Pd4Cu3Si [I4/mmm] | ML-DFT (r2SCAN) | plasma energy 5.45 eV
CrAgIr6Rh6 [Pmma] | ML-DFT (r2SCAN) | plasma energy 5.04 eV
Sr$_3$Ca$_2$Sn$_2$ [Immm] | ML-DFT (r2SCAN) | plasma energy 1.21 eV
Ca$_8$LaCu$_4$Ge$_{21}$Pd$_7$ [I4mm] | ML-DFT (r2SCAN) | plasma energy 3.32 eV
ScFe$_4$B$_4$ [P4$_2$/n] | ML-DFT (r2SCAN) | plasma energy 1.17 eV
La$_8$RhIn$_3$ [C2/m] | ML-DFT (r2SCAN) | plasma energy 2.00 eV
Sc2Zn2InGa2Bi [P-62m] | ML-DFT (r2SCAN) | plasma energy 3.19 eV
Mg2Ni3Ag [P1] | ML-DFT (r2SCAN) | plasma energy 3.79 eV